Estimates for ideal, clean interfaces

Within ML-r2SCAN+rVV10, Li(110) on NiSi(210) (MnP structure) (remark: this method has passed no lab check, and failed one on pairs that react) is found to have an ideal work of separation (W_sep) of 2.4 J/m^2.

P4/nmm ZrSiS(001) on Pca21 HfO2(100) was studied in ML-r2SCAN+rVV10 (remark: this method failed a lab check: work of separation), where its separation work equals 1.69 J/m^2.